Crystal	Symmetry	Case	Method	Remark	Transition level above valence band (0/-1) [eV]
hexagonal lanthanum fluorosulfide (LaSF)	P6₃/mmc	Zr_La defect	ML-r2SCAN with HSE06 band edges	further charges may be stable	3.13